Properties predicted by machine learning for materials that may not exist:

## a-Hf22.7Zr8.6Mg3.1O65.6
ML-r2SCAN with HSE06's shift results
remark: a learned potential made the glass; this method failed a lab check
predicted Tauc-plot optical bandgap: 5.33 eV

## amorphous germanium-arsenic-selenium (36 at.% Ge, 7 at.% As and 57 at.% Se)
ML-r2SCAN with HSE06's shift results
remark: a learned potential made the glass; this method failed a lab check
predicted Tauc-plot optical bandgap: 1.31 eV

## amorphous Si65K28Li7 oxide
ML-r2SCAN with HSE06's shift results
remark: a learned potential made the glass; this method failed a lab check
predicted Tauc-plot optical bandgap: 6.09 eV

## a-Ta18.8Li15B4.6O61.5
ML-r2SCAN with HSE06's shift results
remark: a learned potential made the glass; this method failed a lab check
predicted Tauc-plot optical bandgap: 4.83 eV

## amorphous Mo oxide
ML-r2SCAN with HSE06's shift results
remark: a learned potential made the glass; this method failed a lab check
predicted Tauc-plot optical bandgap: 3.87 eV

## a-Sr18.7Si16.3P3.9O61.1
ML-r2SCAN with HSE06's shift results
remark: a learned potential made the glass; this method failed a lab check
predicted Tauc-plot optical bandgap: 6.12 eV

## a-Ta19.8Si6.9Hf3.3O70
ML-r2SCAN with HSE06's shift results
remark: a learned potential made the glass; this method failed a lab check
predicted Tauc-plot optical bandgap: 4.87 eV

## amorphous Al77La15Hf8 oxide
ML-r2SCAN with HSE06's shift results
remark: a learned potential made the glass; this method failed a lab check
predicted Tauc-plot optical bandgap: 6.16 eV